Machine-learning estimates, not calculations

Calculations on Cu₂ZnSnS₄(001) with an Y₂BiO₂(001) overlayer with ML-estimated r²SCAN+rVV10 (remark: this method failed a lab check: work of separation) yield an interface separation energy of 3.08 J/m².
With ML-estimated r²SCAN+rVV10, we obtain for TaN(112̄0) [P6̄2m] with an AuSn(101̄0) overlayer an interface separation energy of 1.12 J/m².